Machine-learning estimates, not calculations

We ran surrogate HSE06 on titanium at a silicon site next to interstitial cobalt in 4H-SiC and found that its complex binding energy for total charge +2 is 0.53 eV.